Surrogate-model predictions

With ML-predicted hybrid DFT (HSE06), we obtain for a chromium–nickel defect pair (Cr_i–Ni_i) in GaN an E_bind (positive = bound) for (Cr_i–Ni_i)[4+] formed from Cr_i[2+] + Ni_i[2+] of -1.4 eV.

Calculations on Br on Te's site next to Ga on Cd's site in zinc-blende CdTe (F-43m) with ML-predicted hybrid DFT (HSE06) yield an E_bind (positive = bound) for (Br_Te–Ga_Cd)[2+] formed from Br_Te[+] + Ga_Cd[+] of -0.32 eV.

With ML-predicted hybrid DFT (HSE06), we obtain for a gallium–vacancy defect pair (Ga_La–v_O) in hexagonal La2O3 (P-3m1, no. 164) an E_bind (positive = bound) for n-type limit, EF = Ec of 0.47 eV.

With ML-estimated hybrid DFT (HSE06), we obtain for Ag on In's site next to a vacancy of In in bixbyite In2O3 (Ia-3) an E_bind (positive = bound) for (Ag_In–v_In)[2+] formed from Ag_In[0] + v_In[2+] of 1.31 eV.

With ML-predicted hybrid DFT (HSE06), we obtain for an arsenic–magnesium defect pair (As_Hf–Mg_Hf) in HfO2 (Pca2_1, no. 29) an E_bind (positive = bound) for (As_Hf–Mg_Hf)[5-] formed from As_Hf[3-] + Mg_Hf[2-] of -0.51 eV.

With ML-estimated hybrid DFT (HSE06), we obtain for a magnesium–copper defect pair (Mg_C–Cu_i) in diamond (C) an E_bind (positive = bound) for neutral pair from neutral constituents of 4.75 eV.

Calculations on a strontium–titanium defect pair (Sr_Si–Ti_Si) in beta-Si3N4 (P6_3/m, no. 176) with ML-estimated hybrid DFT (HSE06) yield an E_bind (positive = bound) for (Sr_Si–Ti_Si)[0] formed from Sr_Si[0] + Ti_Si[0] of 0.68 eV.

Calculations on Be on Al's site next to interstitial C in alpha-Al2O3 (R-3c) with ML-hybrid DFT (HSE06) yield an E_bind (positive = bound) for (Be_Al–C_i)[3-] formed from Be_Al[-] + C_i[2-] of -0.38 eV.

Calculations on Ti on C's site next to vanadium (V, which isn't a vacancy) on Si's site in 4H-SiC (P63mc) with surrogate hybrid DFT (HSE06) yield an E_bind (positive = bound) for (Ti_C–vanadium_Si)[-] formed from Ti_C[0] + vanadium_Si[-] of 0.55 eV.

With ML-predicted hybrid DFT (HSE06), we obtain for a copper–hydrogen defect pair (Cu_i–H_i) in α-quartz SiO2 (P3_221, no. 154) an E_bind (positive = bound) for neutral pair from neutral constituents of 4.11 eV.

With surrogate hybrid DFT (HSE06), we obtain for a hafnium–niobium defect pair (Hf_Mo–Nb_Mo) in molybdenite (MoS2) (P6_3/mmc, no. 194) an E_bind (positive = bound) for (Hf_Mo–Nb_Mo)[2-] formed from Hf_Mo[-] + Nb_Mo[-] of -0.45 eV.

Calculations on a chlorine–scandium defect pair (Cl_O–Sc_Cu) in cuprite (Cu2O) with ML-hybrid DFT (HSE06) yield an E_bind (positive = bound) for neutral pair from neutral constituents of 1.26 eV.

Calculations on a boron–silicon defect pair (B_In–Si_P) in InP with surrogate hybrid DFT (HSE06) yield an E_bind (positive = bound) for (B_In–Si_P)[2+] formed from B_In[0] + Si_P[-] + 3 h⁺ of 0.44 eV.

With ML-estimated hybrid DFT (HSE06), we obtain for As on Si's site next to interstitial K in diamond cubic Si (Fd-3m) an E_bind (positive = bound) for neutral pair from neutral constituents of 0.07 eV.

With ML-hybrid DFT (HSE06), we obtain for a vacancy–carbon defect pair (v_Ge–C_i) in zinc-blende SiGe (F-43m, no. 216) (ordered mixed crystal) an E_bind (positive = bound) for (v_Ge–C_i)[0] formed from v_Ge[0] + C_i[0] of 3.12 eV.

Calculations on Cl on O's site next to interstitial Fe in β-Ga2O3 (C2/m) with ML-predicted hybrid DFT (HSE06) yield an E_bind (positive = bound) for neutral pair from neutral constituents of 0.02 eV.